Estimated by a model fitted to DFT

With ML-estimated r2SCAN+rVV10, we obtain for BaO2H2(001) (P2_1/c)/LiC(101) (Immm) a separation work of 0.66 J/m2.
With ML-estimated r2SCAN+rVV10, we obtain for Hf(10-10) (P6_3/mmc)/SrGa4(112) (I4/mmm) a separation work of 2.6 J/m2.
Calculations on the AgMg(110)/TiSi(210) interface with ML-estimated r2SCAN+rVV10 (remark: this method has passed no lab check, and failed one on pairs that react) yield an ideal work of separation (W_sep) of 1.98 J/m2.
With ML-estimated r2SCAN+rVV10, we obtain for Bi2OS2(001) (P4/nmm)/Zn2SnO4(001) (Imma) [spinel (100)] a separation work of 0.74 J/m2.